A fitted model's guesses (not calculations):

Formula  Functional  Remark  Result
amorphous Si51Ta41Mg8 oxide  an ML model of a learned potential  -  mass density (ρ) 4.34 g/cm3
Al0.6875In0.3125As/Al0.8125In0.1875As grown on AlAs0.8125Sb0.1875(001)  ML-HSE06 + spin-orbit coupling  this method failed a lab check  valence band offset Ev(In0.3125Al0.6875As) − Ev(In0.1875Al0.8125As) 0.11 eV